Estimated by a model fitted to DFT

ML-predicted r2SCAN+rVV10 run on tetragonal Mo3B2(100)/tetragonal NiF2(110) (remark: this method failed a lab check: work of separation) finished: work per unit area to separate the interface into two free surfaces = 1.58 J/m^2
ML-predicted r2SCAN+rVV10 run on Pm-3m SmRh(110) on R-3c Ga2O3(01-12) (remark: this method failed a lab check: work of separation) finished: work per unit area to separate the interface into two free surfaces = 2.48 J/m^2